Estimated by a model fitted to DFT

ferroelectric orthorhombic HfO2, Ni interstitial beside a N atom occupying an O site by ML-HSE06 -> binding energy for E_F pinned at the host's own trapped hole's level -3.57 eV